Properties predicted by machine learning (not calculations)

HoIrSb in No. 62 by ML-r2SCAN meta-GGA → plasma frequency 3.64 eV
ZrO2 in No. 164, F-on-O substitution by ML-HSE06 hybrid DFT (remark: further charges may be stable) → transition level above valence band (+1/0) 5.13 eV
C18H16Cl2Ge4O2Se2 in No. 2 by ML-r2SCAN+rVV10 → mean electron mass 3.2 electron masses
Fm-3m K2Te(110) on R-3m BaNiF6(11-20) by ML-r2SCAN+rVV10 with HSE06 band edges → valence offset (film less substrate) 3.27 eV
Rh(111) on LaAlO3(11−20) (rhombohedral perovskite structure) by ML-r2SCAN+rVV10 with HSE06 band edges → electron barrier 2.03 eV
P21/c La2SiO5(010) on P2/c InTaO4(11-1) by ML-r2SCAN+rVV10 with HSE06 band edges → valence offset (film less substrate) 0.49 eV
1L MoSe2 supported on NbS2 by ML-r2SCAN+rVV10 → unrelaxed work of separation 0.36 J/m²
SrCa2LaS4 in No. 10, (31-1)-oriented surface by ML-RPBE → adsorption energy of OH by RPBE -1.19 eV
ordered In0.25Ga0.75N in No. 31, O-on-N substitution by ML-r2SCAN with HSE06 band edges (remark: further charges may be stable) → transition level above valence band (+1/0) 2.35 eV
YTe2SbO9 in C2/c, O vacancy by ML-DD-RSH-CAM (remark: further charges may be stable) → transition level above valence band (+1/0) 2.54 eV
Pb4Si3SeO13 in R3m, neutral O vacancy, O-rich by ML-r2SCANh → defect formation energy 1.72 eV
body-centered cubic Nb, Sc in dilute solid solution by ML-r2SCAN meta-GGA → heat of solution from its element 0.56 eV